About these data: all values are estimated by a machine-learned model of the named method and are neither calculated nor measured. Some random noise has been added.

The entry for a single S atom replacing Si at the amorphous Hf0.9Si0.1O1.45N0.36/SiGe(001) interface (remark: an idealized interface; a learned potential made the glass) records the estimated r2SCAN bulk-to-interface segregation energy as -1.50 eV.
For the Ga_Si substitutional defect at the Ni2B (relaxed from COD 1511265)/Si(111) interface (remark: an idealized interface), the estimated r2SCAN solute segregation energy (energy with the dopant at its preferred interface site less that with it in the semiconductor) is -1.1 eV.
Question: For the S_i defect at the plane of contact between Yb3Ge5 and Si(111) (remark: an idealized interface), what is the interface segregation energy (referenced to the dopant inside the semiconductor, negative if the best interface site attracts it) in estimated r2SCAN? Answer: about -1.5 eV.
With the estimated r2SCAN functional, the bulk-to-interface transfer energy (dopant energy at the best interface site minus that in the semiconductor) for Cr at an interstitial site at the plane of contact between NiSi and SiGe(110) (remark: an idealized interface) works out to about -2.0 eV.
Question: For an interstitial Sc atom at the Si(111) face beneath a layer of Ta2B (remark: an idealized interface), what is the dopant segregation energy (best interface site relative to the semiconductor interior, negative if the interface is preferred) in estimated r2SCAN? Answer: -2.7 eV.
Q: What is the estimated r2SCAN dopant segregation energy for the Ag interstitial at the interface of Si(001) with an overlayer of TaAl3 (relaxed from COD 4312726) (remark: an idealized interface)? A: -1.08 eV.
Density functional theory with estimated r2SCAN puts the segregation energy (best interface site versus semiconductor bulk, negative values favour pile-up) for Sb at a site normally held by Si at the plane of contact between ErS (relaxed from COD 1527342) and Si(111) (remark: an idealized interface) at -1.5 eV.
System: substitutional Ge at the buried interface of Ni2Ga3-covered Si(110) (remark: an idealized interface); functional: estimated r2SCAN; interfacial dopant segregation energy: 0.06 eV.
Note on the V3Si (A15)/Ge(110) interface with Ga at a site normally held by Ge (remark: an idealized interface): bulk-to-interface transfer energy (dopant energy at the best interface site minus that in the semiconductor) with estimated r2SCAN is about -0.3 eV.
Within estimated r2SCAN, the interfacial segregation energy for Zn occupying one Si site at the interface between ZrC (rock salt) and Si(110) (remark: an idealized interface) comes to -1.8 eV.
The table lists the estimated r2SCAN segregation energy for a single Na interstitial at the YNi/Si(001) interface (remark: an idealized interface) as -1.5 eV.
For the segregation energy (negative when the best interface site is more stable than a site inside the semiconductor) for substitutional B on the Si site where ScB2 (relaxed from COD 1510831) meets Si(001) (remark: an idealized interface), the estimated r2SCAN value is -0.74 eV.
Entry for amorphous Nb2O5 on Si(001) with Ga occupying one Si site at the interface (remark: an idealized interface; a learned potential made the glass): estimated r2SCAN segregation energy (dopant energy at the best interface site minus that inside the semiconductor) = -0.5 eV.
The value we adopt for the estimated r2SCAN solute segregation energy (energy with the dopant at its preferred interface site less that with it in the semiconductor) of one Be atom in place of a host Si atom at the plane of contact between LaH2 and Si(111) (remark: an idealized interface) is -0.5 eV.
The short answer is that the estimated r2SCAN interface segregation energy for Te substituting for Ge in the interfacial region of Nb3Ge/Ge(110) (remark: an idealized interface) is about -3.01 eV.
Result for Ir2Si (Co2Si type) on Si(111) with interstitial Cu at the interface (remark: an idealized interface), estimated r2SCAN level, segregation energy (negative when the best interface site is more stable than a site inside the semiconductor): -1.31 eV.
If estimated r2SCAN is used for Pt2Si on Si(111) with an extra Cl atom between lattice sites at the interface (remark: an idealized interface), the resulting segregation energy (energy change on moving the dopant from inside the semiconductor to its most stable interface site) is about -0.70 eV.
For substitutional S where amorphous Al0.9Mg0.1O1.45 meets SiGe(001) (remark: an idealized interface; a learned potential made the glass), the solute segregation energy (energy with the dopant at its preferred interface site less that with it in the semiconductor) expected from estimated r2SCAN is -1.44 eV.
